Rough figures, taken from calculations and perturbed at random.

The approximate r2SCAN+rVV10 functional places the separation work for the interface between Pt(001) and Zr-terminated SrZrO3(010) (remark: this method failed a lab check: a work of adhesion's change between two substrates) at about 1.7 J m-2.
For tetragonal PtS(110) covered by monoclinic In2Ge2O7(111), approximate r2SCAN+rVV10 gives the ideal work of separation (W_sep) as about 1.5 J m-2.
The approximate r2SCAN+rVV10 prediction for the ideal work of separation (W_sep) of tetragonal Sn(100) covered by hexagonal Zr(10-11) is 3.1 J m-2.
Approximate r2SCAN+rVV10 puts the ideal work of separation (W_sep) for cubic Cu3Au(111) covered by hexagonal Pt2Si3(0001) at about 3.08 J m-2.
We report the approximate r2SCAN+rVV10 separation work for the interface between Al(111) and ZrSi(210) as 2.2 J m-2.
We report the approximate r2SCAN+rVV10 ideal work of separation (W_sep) for tetragonal BaTe3(100) covered by hexagonal FeSn(0001) (remark: this method failed a lab check: work of separation) as 1.32 J m-2.
System: orthorhombic CrB(010) covered by body-centered tetragonal In(101); functional: approximate r2SCAN+rVV10; ideal work of separation (W_sep): 3.5 J m-2.
Going by approximate r2SCAN+rVV10, the ideal work of separation (W_sep) for cubic CaS(100) covered by tetragonal PbTiO3(100) should be about 2.0 J m-2.
Our approximate r2SCAN+rVV10 estimate of the ideal work of separation (W_sep) for tetragonal Ba4As2O(001) covered by cubic Pd3Sn(100) (remark: this method failed a lab check: work of separation) is 1.64 J m-2.
For the ideal work of separation (W_sep) of rhombohedral Ba3As2O8(01-15) covered by defect chalcopyrite ZnAl2Se4(100), approximate r2SCAN+rVV10 yields 0.2 J m-2.
The table lists the approximate r2SCAN+rVV10 ideal work of separation (W_sep) for Pm-3m NbRh3(100) on I-4 Cu2ZnSnSe4(100) (remark: this method failed a lab check: work of separation) as 2.55 J m-2.
The approximate r2SCAN+rVV10 number for the ideal work of separation (W_sep) of cubic CaTe(100) covered by cubic MgSe2(100) is 0.63 J m-2.
The entry for F-43m BN(110) on F-43m ZnTe(110) records the approximate r2SCAN+rVV10 ideal work of separation (W_sep) as 0.3 J m-2.
System: hexagonal MoSe2(0001) covered by bcc Nb(110) (remark: this method failed a lab check: work of separation); functional: approximate r2SCAN+rVV10; ideal work of separation (W_sep): about 1.6 J m-2.
The table lists the approximate r2SCAN+rVV10 separation work for the interface between Au(001) and Si-terminated Mo5Si3(110) as 2.36 J m-2.
For reference, the approximate r2SCAN+rVV10 ideal work of separation (W_sep) for P-421c Pd4Se(100) on P63/mmc CrSb(10-10) is 3.30 J m-2.
[approximate r2SCAN+rVV10] The ideal work of separation (W_sep) for orthorhombic HfTe5(010) covered by fcc Ac(111) is about 1.7 J m-2.
Modelling cubic ZnSe(110) covered by rhombohedral AlF3(10-14) with approximate r2SCAN+rVV10, one finds that the ideal work of separation (W_sep) is 0.3 J m-2.
